Machine-learning estimates for materials that may not exist.

- Na3Sc2V3O12 [Ia-3d]: ML-DFT (r2SCAN) predicted band gap 3.55 eV
- amorphous Ta50Sc35Hf12Si3 oxide: ML-DFT (r2SCAN) (remark: a learned potential made the glass) static dielectric constant 18.8
- AmGd<sub>3</sub>O<sub>2</sub>F<sub>7</sub> [I4/mmm], at a temperature of 300 K: ML-DFT (r2SCAN) isotopically pure lattice thermal conductivity 2.96 W/(m K)
- Bi<sub>5</sub>AlSr<sub>2</sub> [Pca2<sub>1</sub>]: ML-r²SCAN+rVV10 plasma frequency 3.27 eV